ML-r²SCAN+U gives rhombohedral Ho₂MgVO₆ in R-3 an effective hole mass of 10.0 m_0.
ML-r²SCAN+rVV10 with HSE06 band edges gives corundum-type In₂O₃(11−20) with a Rh(001) overlayer a Schottky barrier to the conduction band of -0.25 eV.
ML-r²SCAN+rVV10 predicts that In₀.₅₈Si₀.₃₃Zn₀.₀₉O₁.₆₂ glass (remark: a learned potential made the glass) has a Young's modulus of elasticity of 92 GPa.
ML-r²SCAN+U predicts that trigonal CuMnRuO₄ in P-3 has a bulk modulus B of 131 GPa.
ML-r²SCAN+rVV10 predicts that the face-centered cubic Pt(100)/tetragonal Ba₂ZnN₂(001) interface (remark: this method failed a lab check) has a work of separation of 1.76 J m-2.
ML-HSE06 hybrid DFT gives tetragonal Ca₄SeS₃ in P4/mmm a predicted E_gap of 3.19 eV.
ML-r²SCAN with HSE06 band edges gives an aluminum-on-silicon antisite (Al_Si) in tetragonal ScAlSiO₅ in P-4c2 (remark: further charges may be stable) an acceptor level (0/1-) above Ev of 1.24 eV.
ML-r²SCAN+rVV10 with HSE06 band edges predicts that a nitrogen-on-tellurium substitution (N_Te) in tetragonal Cd₃BeTe₄ in I-42m (remark: further charges may be stable) has an acceptor level (0/1-) above Ev of 0.07 eV.